Estimates, from a fitted model

# ML-estimated electron effective mass [m₀]; ML-estimated enthalpy of formation [eV/atom]
RbGdTe2 (rubidium gadolinium telluride), 0.59 -1.59
Zn0.95Cd0.05Se (zinc cadmium selenide) (F-43m, no. 216), 0.139 -0.84
SrTe(NiO3)2, 0.492 -1.76
Ba5Zn3Bi5 intermetallic, 0.52 -0.80
ErSmZn3Se6 (erbium samarium zinc selenide), 0.401 -1.40
DyBr4 (dysprosium bromide) (C2/m, no. 12), 1.48 -1.83
K0.95Rb0.05F (potassium rubidium fluoride), 0.62 -2.95
BrSe2, 0.70 -0.13
Pnma Sr0.79La0.21SnO3, 0.371 -2.67
InSeCl, 0.393 -0.96
V0.306Ti0.714S2, 0.73 -1.30
Cd0.89Cu0.11S, 0.203 -0.70